Surrogate-model predictions

formula	functional	work of separation per unit area [J m-2]
rhombohedral LaSb5O12(10-14) covered by monoclinic ScNbO4(110)	ML-estimated r2SCAN+rVV10	1.16
hexagonal VB2(10-11) covered by hexagonal Mo2GaC(10-12)	ML-estimated r2SCAN+rVV10	2.84